CaMgNCl [No. 160] by ML-r2SCAN+rVV10 → average electron effective mass 0.5 mₑ